Output of a DFT surrogate for known or invented materials (not first-principles results).

[ML-DFT-r2SCAN] Si7GeC4N16 (Cc), (111) surface, from the bulk band edges: ionization potential = 6.6 eV
[ML-DFT-r2SCAN] Mg3Al2SnO8 (P1): Tr(κL)/3 of the isotopically pure material at room temperature (BTE, r2SCAN functional) = 16 W/m·K
[ML-DFT-r2SCAN] amorphous SiO2–HfO2 dielectric stack incorporating an interlayer of tin oxide (remark: a learned potential made the glass; this method failed a lab check; the HfO2 is largely crystalline): change in threshold voltage = -0.02 V
[ML-r2SCAN+rVV10] a-HfO2-Al2O3-PbO (molar ratio 64.2:23.5:12.3) (remark: a learned potential made the glass): E = 130 GPa
[ML-r2SCAN+rVV10 with HSE06 band edges] Pm-3m LaPd3(110) on F-43m BeTe(100) (remark: this method failed a lab check): n-type Schottky barrier height = 1.8 eV
[ML-DFT-r2SCAN] Na2BaSiO4 (Pnma), neutral O vacancy, O-rich: E_f = 6.1 eV
[ML-r2SCAN with HSE06's shift] a-SiO2-MgO-B2O3 (molar ratio 50.6:37.1:12.4) (remark: a learned potential made the glass; this method failed a lab check): estimated Tauc gap = 6.5 eV
[ML-DFT-r2SCAN] orthorhombic Zr7ZnMo3Ir (Imm2, #44), neutral vacancy on the Zr sublattice, in the zirconium-rich limit: E_f = 2.8 eV
[ML-r2SCAN+rVV10] Cmcm Pd3S(110) on P4/nmm AgLaOS(001) (remark: this method failed a lab check): ideal work of separation (W_sep) = 1.9 J/m^2
[ML-r2SCAN+rVV10] triclinic C20H24BrNO3 (P1, #1): effective mass (holes) = 13 m0
[ML-r2SCAN+U] SrMgO3 (P63mc): effective mass (holes) = 2.3 m0
[ML-r2SCAN+rVV10] CsFr2Sb (Fm-3m), (111) surface: ionization potential = 1.6 eV
[ML-HSE06 + SOC] Al0.125Ga0.875As/GaAs0.3125P0.6875 on GaAs(001) (remark: this method failed a lab check): CBM of GaAs0.3125P0.6875 relative to Al0.125Ga0.875As = 0.1 eV
[ML-r2SCAN+rVV10] 4H SiC(11-20) on R-3 MgPSe3(0001) (remark: this method failed a lab check): ideal work of separation (W_sep) = 0.4 J/m^2
[ML-r2SCAN and r2SCAN+rVV10] orthorhombic Rb3BiS3 (Imm2, #44): clamped-ion dielectric permittivity ε(∞) = 3.7
[ML-HSE06 + SOC] Si0.59375Ge0.40625/Si0.65625Ge0.34375 heterostructure, (001) orientation, at the in-plane lattice constant of Si0.875Ge0.125 (remark: this method failed a lab check): VBM of Si0.59375Ge0.40625 relative to Si0.65625Ge0.34375 = 0.1 eV
[ML-HSE06 on a learned potential's paths] cubic PrPdSb (F-43m, #216), Pr vacancy (V(Pr)) diffusion, path: the easiest: migration barrier = 2.0 eV
[ML-r2SCAN+rVV10] monoclinic Cs3NaCe2Se3S3 (C2/m, #12): effective mass (holes) = 3.0 m0
[ML-DFT-r2SCAN] tetragonal Rh4InHg3 (100) surface (P4/mmm, #123): work function = 4.5 eV
[ML-r2SCAN+rVV10] CsBa2GaSe4 (Pnma), temperature: 300: Tr(κL)/3 of the isotopically pure material at room temperature (BTE, r2SCAN functional) = 0.4 W/m·K
[ML-r2SCAN+rVV10] rhombohedral La2AsN (R-3m, #166): bare plasma frequency ωpl = 0.5 eV
[ML-DFT-HSE06] hexagonal WMoSe2O2 (P-6m2, #187), vacancy on the Mo sublattice (remark: further charges may be stable): acceptor ionization energy (0/-1) = 0.7 eV
[ML-DFT-HSE06] triclinic Rb3RuF6 (P-1, #2): clamped-ion dielectric permittivity ε(∞) = 2.1
[ML-DFT-r2SCAN] Fe2Ni3Zn2 (I4/m): estimated band gap Eg = 0.0 eV
[ML-r2SCAN with HSE06 band edges] NiP/AlSb(110) interface (remark: this method failed a lab check): n-type Schottky barrier height = 0.9 eV
[ML-r2SCAN+rVV10] rhombohedral SmMo6S8 (01-15) surface (R-3, #148): E_surf = 0.9 J/m^2
[ML-GW (G0W0 from r2SCAN)] monoclinic Fe2CdGeSe3S (Cm, #8): estimated band gap Eg = 0.9 eV
[ML-r2SCAN+rVV10] monoclinic Pr2TeSe2 (Cm, #8): G = 24 GPa
[ML-DFT-r2SCAN] rhombohedral Mg3Ni4PaTi8O24 (R-3, #148), neutral vacancy on the O sublattice, in the oxygen-rich limit: E_f = 5.7 eV
[ML-DFT-r2SCAN] PdCoO2/β-Ga2O3(100) interface: interfacial energy = 0.3 J/m^2
[ML-r2SCAN+rVV10] bilayer CoSb2O3Br2 (remark: this method failed a lab check): work of adhesion (Wad) = 0.25 J/m^2
[ML-r2SCAN+rVV10] monoclinic CsNdHgTe3 (Cc, #9): electron band mass = 0.4 m0